All results below come from a machine-learned surrogate that estimates what the named method would give; none is a calculation or measurement. Some random noise has been added.

The table lists the surrogate DFT-HSE06 total binding energy (energy released on assembling the neutral cluster from isolated neutral defects) for a monovacancy with four In substituted in its first shell in silicon-I as 6.68 eV.
Based on surrogate DFT-r2SCAN, the energy of segregation (dopant at the optimal interface site minus dopant in the semiconductor) for substitutional boron on the Si site placed at the WGe2-on-Si(111) interface (remark: an idealized interface) is estimated at -0.8 eV.
For the interstitial trapping energy (energy before capture minus energy after, neutral charge states throughout) of the complex formed when interstitial boron joins a vacancy with one C on neighbouring lattice sites in Si-I, surrogate DFT-HSE06 yields 6.63 eV.
When a Mg substitutional on La next to a Hf substitutional on La in rhombohedral perovskite lanthanum aluminum oxide is treated with surrogate DFT-HSE06, the binding energy (isolated defects minus complex) for neutral pair from neutral constituents is 4.0 eV.
As for amorphous SrO on SiGe(001) with an extra copper atom between lattice sites at the interface (remark: an idealized interface; a learned potential made the glass), the minimum segregation energy (interface minus semiconductor interior, at the most favourable site) with surrogate DFT-r2SCAN comes out at about -0.9 eV.
The surrogate DFT-HSE06 prediction for the defect-pair binding energy (all species neutral, positive for attraction) of the first-neighbour pair formed by strontium occupying one W site and antimony at a site normally held by Se in 1L WSe2 is 0.95 eV.
Surrogate DFT-r2SCAN | Ir(111) on Ni2B(101) with a sheet density of 5.2e14 aluminum atoms per cm² where the two meet (remark: not checked against measurements) | interfacial work of separation (both surfaces relaxed, impurity retained by the one that binds it more strongly) | 3.3 J m-2
Density functional theory with surrogate DFT-HSE06 puts the binding energy E_b for neutral defects (> 0 is attractive) for Cl on O's site next to interstitial N in rutile GeO2 (P42/mnm) at about 1.57 eV.
The segregation energy (best interface site versus semiconductor bulk, negative values favour pile-up) obtained with surrogate DFT-r2SCAN for boron occupying one Si site at the buried interface of YSb-covered Si(001) (remark: an idealized interface) is -0.1 eV.
Going by surrogate DFT-r2SCAN, the relaxed film-substrate work of separation for the NiAl(110)-on-MgF2(110) interface carrying oxygen at 2/3 monolayer coverage (remark: not checked against measurements) should be 0.31 J m-2.
We consider a film of Rh(001) on B-terminated NbB2(0001) with 4.3 atoms of chlorine per square nanometre at the interface (remark: not checked against measurements), for which the surrogate DFT-r2SCAN interfacial work of separation (both surfaces relaxed, impurity retained by the one that binds it more strongly) is 1.3 J m-2.
Surrogate DFT-HSE06 puts the binding energy of the complex (positive means attraction) for neutral defects for a nitrogen–aluminum defect pair (N_Ge–Al_Ge) in zinc-blende Si0.5Ge0.5 (alloy in an ordered configuration) at 1.14 eV.
